Learned estimates of DFT results for real and hypothetical materials

| Formula | Method | Remark | Static dielectric constant ε0 |
|---|---|---|---|
| amorphous Al64Hf36 oxynitride with 22% N | ML-r2SCAN meta-GGA | a learned potential made the glass | 13.5 |